Estimated by a model fitted to DFT

Calculations on LaPt2(111) on CaAg(001) with ML-r2SCAN+rVV10 yield a separation work of 1.86 J m-2.